H-terminated diamond (001)–ZrC interface by ML-r²SCAN with HSE06 band edges (remark: this method failed a lab check) -> n-type SBH 4.4 eV
TiAl (101) contact on WSe2 (0001) by ML-r²SCAN+rVV10 with HSE06 band edges (remark: this method failed a lab check) -> n-type SBH 0.5 eV